Estimated by a model fitted to DFT

[ML-r2SCAN+rVV10] Pt2Si3(0001) (P6_3/mmc) deposited on Ba3SnO(111) (Pm-3m): work of separation (WoS) = 2.3 J m⁻²
[ML-r2SCAN+rVV10] CoSn2(100) (I4/mcm) deposited on Co2MnSi(110) (Fm-3m): work of separation (WoS) = 2.23 J m⁻²
[ML-r2SCAN+rVV10] TiB(001) (Pnma) deposited on CsAu(100) (Pm-3m) (remark: this method failed a lab check: work of separation): work of separation (WoS) = 1.58 J m⁻²
[ML-r2SCAN+rVV10] Al(111) on top of LaScO3(010) (remark: this method failed a lab check: a work of adhesion's change between two substrates): interfacial cleavage energy = 1.36 J m⁻²